compound  functional  remark  work per unit area to separate the interface into two free surfaces [J/m2]
Fm-3m BaF2(111) on P63/mcm Ti5Si3(10-10)  ML-r²SCAN+rVV10  this method failed a lab check  1.35
tetragonal copper dialuminide (211) on top of rhombohedral aluminum carbide (0001)  ML-r²SCAN+rVV10  this method failed a lab check  1.11
P4/nmm SnO(001) on P42/nmc HfO2(100), fit 2  ML-r²SCAN+rVV10  this method failed a lab check  0.51
hexagonal PtSb (10-10) on top of rhombohedral calcium cyanamide (01-12), coincidence cell 2  ML-r²SCAN+rVV10  this method failed a lab check  0.38
C2/m MgV2O6(001) on Fm-3m CaS(100)  ML-r²SCAN+rVV10  this method failed a lab check  0.60
F-43m GaP(110) on P-4m2 Si3Ge(112) [diamond structure (110)]  ML-r²SCAN+rVV10  this method failed a lab check  2.66
hexagonal Zr2N2S (0001) on top of orthorhombic Cr3C (001)  ML-r²SCAN+rVV10  this method failed a lab check  3.65
cubic ZrRu (110) on top of tetragonal silver aluminum sulfide (101)  ML-r²SCAN+rVV10  this method failed a lab check  2.22
P-3m1 SrMg2Sb2(0001) on Cmc21 Ca3Ti2O7(110), fit 3  ML-r²SCAN+rVV10  this method failed a lab check  0.95
tetragonal CuAu (001) on top of orthorhombic Cu2CdSiS4 (010)  ML-r²SCAN+rVV10  this method failed a lab check  1.39
rhombohedral TlErS2 (0001) on top of orthorhombic magnesium niobate (100)  ML-r²SCAN+rVV10  this method failed a lab check  0.88
trigonal bismuth phosphate (0001) on top of hexagonal Nb3Te4 (11-20)  ML-r²SCAN+rVV10  this method failed a lab check  0.86
hexagonal Zr5Si3 (0001) on top of tetragonal Ba2ZrS4 (001)  ML-r²SCAN+rVV10  this method failed a lab check  1.62
cubic VTc (110) on top of tetragonal barium titanate (100)  ML-r²SCAN+rVV10  this method failed a lab check  2.56
P6/mmm YSi2(11-20) on I-42d AgAlS2(110)  ML-r²SCAN+rVV10  this method failed a lab check  0.89
I-42m Cu2CdSiTe4(001) on Imma Zn2SnO4(001) [spinel (100)], fit 3  ML-r²SCAN+rVV10  this method failed a lab check  0.88